Si(110)/K2SO4(010) interface | ML-r²SCAN+rVV10 with HSE06 band edges | CBO (Si relative to K2SO4) -2.0 eV
orthorhombic BePdRhSc (Ima2) | ML-r²SCAN | elastic tensor component C44 61 GPa
orthorhombic CoVB2 (Amm2) | ML-r²SCAN | C_abs/V of a small sphere in water (700–1350 nm) 4.5 μm²/μm³
trigonal MnSrF6 (P-31c) | ML-r²SCAN+U | spacing between the uppermost valence band and the next one of like spin 0.00 eV
triclinic LaPbTlSi3O9 (P-1) | ML-r²SCAN | high-frequency edge of the phonon DOS 1129 1/cm
cubic AlZnFeZr (F-43m) | ML-r²SCAN | ε″ (interband, 1 eV) 35
orthorhombic InEr3Y4O12 (I2_12_12_1) | ML-r²SCAN shifted to the HSE06 gap | νd 44
tetragonal Co3LaBa (I4mm) | ML-r²SCAN | cV(298 K) 0.27 J g⁻¹ K⁻¹
triclinic Gd8Ge3As9Rh14 (P-1) | ML-r²SCAN | F_vib including zero-point energy at 50 K 27 meV/atom
triclinic GaPd2ZnO6 (P1) | ML-r²SCAN+U | hole density-of-states effective mass 6 m0
tetragonal Ag8B2Ir15Pd2Pt8 (P4mm) | ML-r²SCAN | maximum plasma energy ħω_p 5.3 eV
La3Zn2B3Te (Pm) | ML-r²SCAN | lowest plasma frequency ωp 1.5 eV